Machine-learning estimates, not calculations

P63/mmc Os(0001) on R-3m Ba3V2O8(01-12) was studied in surrogate r²SCAN+rVV10 (remark: this method failed a lab check: work of separation), where its separation work equals 0.88 J/m^2.

Within surrogate r²SCAN+rVV10, the Pm-3m YZn (100)/Fm-3m BaSe (100) interface (remark: this method failed a lab check: work of separation) is found to have a separation work of 0.84 J/m^2.

Pm-3n W(111) on P63mc CuI(10-10) was studied in surrogate r²SCAN+rVV10 (remark: this method failed a lab check: work of separation), where its separation work equals 2.2 J/m^2.

R-3m RbTmS2(0001) on Cmc21 Cs2Se3(110) was studied in surrogate r²SCAN+rVV10, where its separation work equals 0.39 J/m^2.

the I4/mmm HfH2 (112)/Im-3m Na (110) interface was studied in surrogate r²SCAN+rVV10, where its separation work equals 0.99 J/m^2.

the Pm-3m ScAl3 (111)/P-4m2 AlInAs2 (100) [zincblende (110)] interface was studied in surrogate r²SCAN+rVV10 (remark: this method failed a lab check: work of separation), where its separation work equals 1.47 J/m^2.

Within surrogate r²SCAN+rVV10, R-3m B13C2(01-12) on Cmcm InVO4(011) (remark: this method failed a lab check: work of separation) is found to have a separation work of 2.74 J/m^2.

Within surrogate r²SCAN+rVV10, the Pm-3m LaPb3 (100)/P63/mmc Os (10-11) interface is found to have a separation work of 3.21 J/m^2.

the P63/mmc Ti2AlN (0001)/Pbca ZnAs (010) interface was studied in surrogate r²SCAN+rVV10 (remark: this method failed a lab check: work of separation), where its separation work equals 3.4 J/m^2.

Within surrogate r²SCAN+rVV10, the Pm-3m ThRh3 (100)/C2/c BiVO4 (010) interface (remark: this method failed a lab check: work of separation) is found to have a separation work of 1.76 J/m^2.

Within surrogate r²SCAN+rVV10, I4/mmm Pt2Si(100) on Fd-3m Ti2C(100) is found to have a separation work of 3.38 J/m^2.

Within surrogate r²SCAN+rVV10, I4/m Zr5Te4(110) on R-3c InF3(10-14) (remark: this method failed a lab check: work of separation) is found to have a separation work of 1.35 J/m^2.

F-43m NiMnSb(110) on R-3m Cs2O(0001) was studied in surrogate r²SCAN+rVV10 (remark: this method failed a lab check: work of separation), where its separation work equals 0.43 J/m^2.

Within surrogate r²SCAN+rVV10, I4/mmm Mn2Au(001) on P4mm BaTiO3(100) (remark: this method failed a lab check: work of separation) is found to have a separation work of 2 J/m^2.

the P63/mmc Cr2AlC (0001)/Cmcm NiB (010) interface was studied in surrogate r²SCAN+rVV10, where its separation work equals 4.53 J/m^2.

Within surrogate r²SCAN+rVV10, Cu (111) on a MgAl2O4 (001) substrate (remark: this method failed a lab check: a work of adhesion's change between two substrates) is found to have an ideal work of separation (W_sep) of 0.75 J/m^2.

Within surrogate r²SCAN+rVV10, the I4/mcm Ta5Si3 (101)/Pm-3m YB6 (111) interface is found to have a separation work of 3.35 J/m^2.

Within surrogate r²SCAN+rVV10, Ce (001) on a polar orthorhombic hafnia-structured HfO2 (110) substrate (remark: this method failed a lab check: a work of adhesion's change between two substrates) is found to have an ideal work of separation (W_sep) of 1.97 J/m^2.

Within surrogate r²SCAN+rVV10, Fm-3m HgPo(110) on Cc Cu2GeS3(010) (remark: this method failed a lab check: work of separation) is found to have a separation work of 0.73 J/m^2.

Within surrogate r²SCAN+rVV10, Pbam Ru5Si3(100) on P63mc CdS(10-10) (remark: this method failed a lab check: work of separation) is found to have a separation work of 1.7 J/m^2.

Within surrogate r²SCAN+rVV10, the C2/m TaAs2 (10-1)/I-42d SiO2 (101) interface (remark: this method failed a lab check: work of separation) is found to have a separation work of 1.51 J/m^2.

the P21/m Ir4Si5 (100)/P-3m1 ZrTe2 (0001) interface was studied in surrogate r²SCAN+rVV10, where its separation work equals 0.74 J/m^2.

P63/mmc La(0001) on Pm-3m LaSn3(100) was studied in surrogate r²SCAN+rVV10, where its separation work equals 2.35 J/m^2.

the P4mm BaTiO3 (210)/R-3m Sr2NBr (10-14) interface was studied in surrogate r²SCAN+rVV10, where its separation work equals 2.12 J/m^2.

Within surrogate r²SCAN+rVV10, Al3Sc(111) on LaInO3(100) (orthorhombic perovskite structure) (remark: this method failed a lab check: a work of adhesion's change between two substrates) is found to have an ideal work of separation (W_sep) of 2.03 J/m^2.

Within surrogate r²SCAN+rVV10, the P63/mmc Co (10-10)/C2/m MgV2O6 (001) interface (remark: this method failed a lab check: work of separation) is found to have a separation work of 1.39 J/m^2.

the P-3m1 PtSe2 (0001)/Fm-3m InTe (111) interface was studied in surrogate r²SCAN+rVV10, where its separation work equals 0.48 J/m^2.

the Fd-3m ZrMo2 (100)/I-4 ZnGa2Se4 (100) interface was studied in surrogate r²SCAN+rVV10 (remark: this method failed a lab check: work of separation), where its separation work equals 2.81 J/m^2.

Within surrogate r²SCAN+rVV10, the Pnma Ru4Si3 (001)/Fd-3m HfW2 (100) interface is found to have a separation work of 5.26 J/m^2.

Within surrogate r²SCAN+rVV10, the F-43m TiNiSn (100)/Fm-3m NaBr (100) interface is found to have a separation work of 0.8 J/m^2.

NiAl (110) on a TiSi-terminated Ti5Si3 (0001) substrate was studied in surrogate r²SCAN+rVV10 (remark: this method has passed no lab check, and failed one on pairs that react), where its ideal work of separation (W_sep) equals 2.8 J/m^2.

the Fddd TiSi2 (111)/P-62m TaN (10-10) interface was studied in surrogate r²SCAN+rVV10, where its separation work equals 3.11 J/m^2.